Calculated results with some random noise added

## polar orthorhombic HfO2, 1NN complex of a single Mg atom replacing Hf with one F atom in place of a host O atom
approximate HSE06 results
remark: the host may rearrange around F_O–Mg_Hf(+1)
location of ε(+1/-1) above the valence band edge: 1.09 eV

## β-Ga2O3, Zn_Ga-H_i pair
approximate HSE06 results
transition level above valence band (+1/0): 0.75 eV

## Hf0.5Zr0.5O2 in hafnia's polar orthorhombic form, with Hf and Zr in alternate (001) planes, Y substituting for Hf beside a La atom occupying a Zr site
approximate HSE06 results
0/-2 charge-state transition energy above the VBM: 1.1 eV

## 4H-SiC in P63mc, nearest-neighbour configuration of a single P atom replacing Si and a vacant Si site
approximate HSE06 results
remark: P_Si–v_Si can rearrange into a lower defect
(-2/-3) level measured from the valence band maximum: 2.51 eV

## monoclinic ZrO2, vacancy on the O sublattice and F occupying one O site side by side
approximate HSE06 results
ε(0/-1) − E_V: 4.85 eV

## α-Al2O3, C on Al's site next to Ti on Al's site
approximate HSE06 results
remark: C_Al–Ti_Al(0) has rearranged away from the named sites; C_Al–Ti_Al(-1) has rearranged away from the named sites
location of ε(0/-1) above the valence band edge: 4.54 eV

## wurtzite AlN, Ge_Al-N_i pair
approximate HSE06 results
(+2/+1) level measured from the valence band maximum: 1.01 eV

## α-quartz SiO2, magnesium substituting for silicon paired with a missing oxygen atom
approximate HSE06 results
0/-1 level relative to the VBM: 4.62 eV